Machine-learning estimates for real and hypothetical materials (not first-principles results)

With ML-r2SCAN, we obtain for PbV2O7 (space group P-1, No. 2) a static dielectric constant of 14.6. With ML-r2SCAN and r2SCAN+rVV10, we obtain for C14H10O6Np (space group Pm-3m, No. 221) a static dielectric constant of 4.03. With ML-r2SCAN and r2SCAN+rVV10, we obtain for Bi3SbTeSe3S4 (space group Cm, No. 8) a static dielectric constant of 68. Calculations on SnTe2 (space group I-42d) with ML-r2SCAN and r2SCAN+rVV10 yield a static dielectric constant of 14.1. With ML-PBE0, we obtain for RaIn2Se4 (space group Cmcm, No. 63) a static dielectric constant of 23.8. Calculations on ZnCoHgBr5 (space group C2, No. 5) with ML-r2SCAN+U+rVV10 and HSE06 yield a static dielectric constant of 6.7. Calculations on GaSbO4 (space group Cmmm) with ML-r2SCAN+U and HSE06 yield a static dielectric constant of 11.7. With ML-r2SCAN, we obtain for Nd3Zr2Se3N2F5 (space group P4/nmm, No. 129) a static dielectric constant of 20.6. With ML-r2SCAN and r2SCAN+rVV10, we obtain for In5Se4S3 (space group C2, No. 5) a static dielectric constant of 10.4. With ML-r2SCAN, we obtain for RbBi(SON)4 (space group P2_12_12, No. 18) a static dielectric constant of 14.1. Calculations on La3GaAg2GeO9 (space group P-1, No. 2) with ML-r2SCAN yield a static dielectric constant of 16.8. Calculations on Zr2Ir2AsBi (space group I-42d, No. 122) with ML-r2SCAN yield a static dielectric constant of 24.9.